Estimated by a model fitted to DFT

compound & functional & remark & ideal work of separation (W$_{sep}$) [J/m2] \\
\hline
LuIr$_{2}$(111) (Fd-3m)/Ag$_{2}$GeO$_{3}$(010) (P2$_{1}$2$_{1}$2$_{1}$) & estimated r2SCAN+rVV10 & this method failed a lab check: work of separation & 3.7 \\